Surrogate-model predictions

* NaScO$_2$(0001) grown on Sr$_3$V$_2$O$_8$(0001): ML-estimated r2SCAN+rVV10 work of separation 1.65 J/m²
* Pm-3m Ti3AlN(111) on I4/mmm Pt2Si(100): ML-estimated r2SCAN+rVV10 work of separation 4.07 J/m²
* BiO$_2$(100) grown on BaSrTi$_2$O$_6$(100) [perovskite (110)]: ML-estimated r2SCAN+rVV10 work of separation 0.79 J/m²
* Fm-3m NaF(100) on F-43m TaRuSb(110): ML-estimated r2SCAN+rVV10 work of separation 0.73 J/m²